Surrogate-model predictions

ML-HSE06 predicts that the $\mathrm{Hf_{Sn}}$–$\mathrm{Ca_{Sn}}$ pair in rutile tin dioxide [P4$_2$/mnm] has a pair binding energy for ($\mathrm{Ca_{Sn}}$–$\mathrm{Hf_{Sn}}$)$^{0}$ from $\mathrm{Ca_{Sn}}^{0}$ + $\mathrm{Hf_{Sn}}^{0}$ (positive = bound) of 0.53 eV.
ML-HSE06 gives La on Al's site next to Sn on Al's site in alpha-Al2O3 [R-3c] a pair binding energy for neutral defects (positive = bound) of 0.18 eV.
ML-HSE06 gives the $\mathrm{N_{O}}$–$\mathrm{La_{Hf}}$ pair in zircon-type hafnium silicate a pair binding energy for neutral defects (positive = bound) of 1.66 eV.
ML-HSE06 gives the $\mathrm{Mn_{i}}$–$\mathrm{H_{i}}$ pair in zinc-blende cadmium telluride [F$\bar{4}$3m] a pair binding energy for ($\mathrm{H_{i}}$–$\mathrm{Mn_{i}}$)$^{2+}$ from $\mathrm{H_{i}}^{1+}$ + $\mathrm{Mn_{i}}^{1+}$ (positive = bound) of 0.06 eV.
ML-HSE06 gives Cd on Si's site next to Te on O's site in alpha-quartz SiO2 [P3221] (remark: shallow levels aren't counted) a (1+/0) donor level above the valence band of 2.86 eV.
ML-predicted HSE06 predicts that the $\mathrm{O_{i}}$–$\mathrm{Cu_{i}}$ pair in monoclinic hafnium oxide (remark: shallow levels aren't counted) has a (0/1-) acceptor level above the valence band of 2.96 eV.
ML-HSE06 predicts that the $\mathrm{P_{Ga}}$–$\mathrm{Cd_{Ga}}$ pair in wurtzite gallium nitride [P6$_3$mc] has a pair binding energy for ($\mathrm{Cd_{Ga}}$–$\mathrm{P_{Ga}}$)$^{1+}$ from $\mathrm{Cd_{Ga}}^{1-}$ + $\mathrm{P_{Ga}}^{2+}$ (positive = bound) of 1.18 eV.
surrogate HSE06 predicts that the $\mathrm{Mg_{Ti}}$–$\mathrm{Ag_{Ti}}$ pair in anatase (titanium dioxide) has a pair binding energy for E$_F$ = E$_v$ + E$_g$/2 (positive = bound) of -0.2 eV.
surrogate HSE06 predicts that interstitial Cu next to interstitial Mn in diamond cubic Si [Fd-3m] has a pair binding energy for ($\mathrm{Cu_{i}}$–$\mathrm{Mn_{i}}$)$^{2+}$ from $\mathrm{Cu_{i}}^{1+}$ + $\mathrm{Mn_{i}}^{1+}$ (positive = bound) of 0.1 eV.
estimated HSE06 predicts that the $\mathrm{Na_{i}}$–$\mathrm{Mg_{Ga}}$ pair in CuAu-I ordered InGaAs$_2$ (ordered alloy phase) has a pair binding energy for neutral defects (positive = bound) of 1 eV.
ML-predicted HSE06 gives the $\mathrm{Fe_{i}}$–$\mathrm{Zr_{Al}}$ pair in wurtzite aluminum nitride [P6$_3$mc] a pair binding energy for ($\mathrm{Zr_{Al}}$–$\mathrm{Fe_{i}}$)$^{1+}$ from $\mathrm{Zr_{Al}}^{1+}$ + $\mathrm{Fe_{i}}^{0}$ (positive = bound) of 0.56 eV.
estimated r2SCAN predicts that migration of the $\mathrm{Cr_{C}}$–$\mathrm{V_{C}}$ pair in rock-salt tantalum carbide has a migration barrier of 4.07 eV.
ML-predicted HSE06 gives the $\mathrm{Ta_{Ga}}$–$\mathrm{Mo_{Ga}}$ pair in monoclinic gallium oxide a pair binding energy for ($\mathrm{Mo_{Ga}}$–$\mathrm{Ta_{Ga}}$)$^{0}$ from $\mathrm{Mo_{Ga}}^{0}$ + $\mathrm{Ta_{Ga}}^{0}$ (positive = bound) of 0.21 eV.
surrogate HSE06 predicts that the $\mathrm{P_{O}}$–$\mathrm{N_{O}}$ pair in alpha-tin monoxide (remark: shallow levels aren't counted) has a (1-/2-) double acceptor level above the valence band of 0.45 eV.
estimated HSE06 predicts that the $\mathrm{O_{i}}$–$\mathrm{Cl_{O}}$ pair in bixbyite indium oxide has a pair binding energy for ($\mathrm{Cl_{O}}$–$\mathrm{O_{i}}$)$^{1+}$ from $\mathrm{Cl_{O}}^{1+}$ + $\mathrm{O_{i}}^{0}$ (positive = bound) of 0.04 eV.
surrogate HSE06 gives the $\mathrm{C_{i}}$–$\mathrm{Re_{Si}}$ pair in β-silicon nitride (remark: shallow levels aren't counted) a (2-/3-) triple acceptor level above the valence band of 5.37 eV.
ML-predicted HSE06 predicts that the $\mathrm{S_{C}}$–$\mathrm{Pt_{C}}$ pair in 4H-silicon carbide [P6$_3$mc] (remark: shallow levels aren't counted) has a (2+/1+) double donor level below the conduction band of 1.6 eV.
surrogate HSE06 gives P incorporated on the B sublattice adjacent to Cu incorporated on the B sublattice in cubic BAs [F-43m] a pair binding energy for ($\mathrm{Cu_{B}}$–$\mathrm{P_{B}}$)$^{1-}$ from $\mathrm{Cu_{B}}^{2-}$ + $\mathrm{P_{B}}^{1+}$ (positive = bound) of 1.02 eV.
estimated r2SCAN gives migration of the vanadium interstitial in zinc-blende gallium arsenide (neutral) a migration barrier of 1.15 eV.
ML-HSE06 gives the $\mathrm{Mn_{i}}$–$\mathrm{B_{Ge}}$ pair in diamond-cubic germanium (remark: shallow levels aren't counted) a (1+/0) donor level above the valence band of 0.47 eV.
estimated HSE06 predicts that Hf on Si's site next to Te on O's site in ZrSiO4 [I41/amd] (remark: shallow levels aren't counted) has a (4+/2+) transition level above the valence band of 0.8 eV.
ML-HSE06 gives the $\mathrm{V_{Zr}}$–$\mathrm{W_{Zr}}$ pair in monoclinic HZO (HfZrO$_4$) [Pc] (ordered alloy phase) a pair binding energy for ($\mathrm{W_{Zr}}$–$\mathrm{V_{Zr}}$)$^{1+}$ from $\mathrm{W_{Zr}}^{2+}$ + $\mathrm{V_{Zr}}^{1-}$ (positive = bound) of 0.71 eV.
ML-HSE06 gives La on Mo's site next to a vacancy of S in 2H-MoS2 [P63/mmc] (remark: shallow levels aren't counted) a (1+/0) donor level above the valence band of 0.25 eV.
ML-estimated HSE06 gives the $\mathrm{Fe_{i}}$–$\mathrm{Ti_{Sr}}$ pair in antiferrodistortive strontium titanate (remark: shallow levels aren't counted) a (5+/4+) transition level above the valence band of 0.96 eV.